Calculated results with some random noise added

AlAs, vacancy-O pair (V_{As}–O_{As}); approximate HSE06 (remark: the host may rearrange around O_As–v_As(+2); O_As–v_As can rearrange into a lower defect); E_bind for E_F at the VBM (positive = bound): -0.67 eV